Read every value below as a machine-learned estimate of what the stated method would give, not as a calculation or measurement. Some random noise has been added.

With ML-DFT-r2SCAN, the segregation energy (minimum dopant energy over interface sites minus its energy within the semiconductor) for a substitutional sulfur atom at the interface between Mo3Ge and silicon(110) (remark: an idealized interface) is -2.4 eV.
The dopant segregation energy (best interface site relative to the semiconductor interior, negative if the interface is preferred) for an extra sulfur atom between lattice sites at the buried interface of Ca5Si3-covered germanium(111) (remark: an idealized interface), according to ML-DFT-r2SCAN, is -4.1 eV.
As for the thallium(0001)/Zr-terminated 211 MAX-type zirconium tin carbide (0001) interface after the addition of 4.4e14 atoms/cm² of boron (remark: this method has passed no lab check, and failed one on pairs that react), the work of adhesion (energy per area to part the interface into relaxed surfaces, leaving the impurity where the energy is lower) with ML-r2SCAN+rVV10 comes out at 2.22 J/m2.
In the case of a single oxygen interstitial where aluminum (fcc) meets silicon(110) (remark: an idealized interface), the interfacial dopant segregation energy from ML-DFT-r2SCAN is about -0.7 eV.
The binding energy (> 0 is attractive) for neutral pair from neutral constituents for the silver-scandium pair (Ag_i–Sc_i) in rhombohedral LAO (R-3c), according to ML-DFT-HSE06, is 0.8 eV.
The ML-DFT-HSE06 functional places the capture energy (drop in energy on adding one neutral interstitial to the neutral cluster) for one aluminum atom in an interstitial position added to a vacancy whose nearest neighbours include one Ga in diamond-cubic germanium (Fd-3m, cubic) at about 5.1 eV.
The dopant segregation energy for the Mn_i defect placed at the Hf5Ge3-on-silicon(111) interface (remark: an idealized interface), according to ML-DFT-r2SCAN, is -3.8 eV.
ML-DFT-HSE06 predicts the E_bind (neutral pair from neutral constituents, positive = bound) for a complex of vanadium on the Cd site and an interstitial Ti atom in zincblende CdTe to be 2.0 eV.
Note on the Ti-Hf pair (Ti_{Si}–Hf_{Si}) in diamond cubic Si (Fd-3m, No. 227): binding energy of the complex (> 0 is attractive) for neutral pair from neutral constituents with ML-DFT-HSE06 is 2.27 eV.
The short answer is that the ML-DFT-HSE06 binding energy Eb (> 0 is attractive) for neutral pair from neutral constituents for a complex of Ni in an interstitial position and F in an interstitial position in 2H-WSe2 (P6_3/mmc, #194) is 1.4 eV.
For a system consisting of one sulfur atom in place of a host Si atom located at the silicon(001)/Nb4N5 (relaxed from COD 1539323) boundary (remark: an idealized interface), the ML-DFT-r2SCAN segregation energy (final minus initial energy as the dopant leaves the semiconductor interior for the best interface site) is -1.8 eV.
For a pair made of Si-site Au and Si-site La in zinc-blende Si$_{0.5}$Ge$_{0.5}$ (chemically ordered alloy), the binding energy (positive if they attract) (between neutral defects) expected from ML-DFT-HSE06 is about 1.1 eV.
In this work, the relaxed film-substrate work of separation for an overlayer of cobalt(0001) on titanium dioxide (100) (rutile type) with 8.6 atoms/nm² of boron at the buried interface (remark: this method failed a lab check: a work of adhesion's change between two substrates) at the ML-r2SCAN+rVV10 level is 0.9 J/m2.
For indium on a host lattice site in the interfacial region of PtSn2/silicon(001) (remark: an idealized interface), the ML-DFT-r2SCAN dopant segregation energy is about -1.6 eV.
Question: For an As–Al defect pair (As_O–Alᵢ) in rhombohedral lanthanum aluminate (R3̄c), what is the binding energy for neutral pair from neutral constituents (> 0 is attractive) in ML-DFT-HSE06? Answer: 4.8 eV.
Property: complex binding energy (positive means attraction) for neutral defects; system: a Re-for-Ge substitution neighboring Ni in an interstitial position in zinc blende SiGe (chemically ordered alloy); ML-DFT-HSE06 value: 1.8 eV.
[ML-r2SCAN+rVV10] The relaxed work of separation (impurity left on the energetically preferred surface) for platinum(111)/zirconia(001) (baddeleyite type) with 7.5 chromium atoms per square nanometre between film and substrate (remark: this method failed a lab check: a work of adhesion's change between two substrates) is 1.9 J/m2.
The ML-DFT-HSE06 number for the binding energy of the complex for neutral defects (> 0 is attractive) of substitutional gallium adjacent to the gold interstitial in silicon (Si) is 1.0 eV.
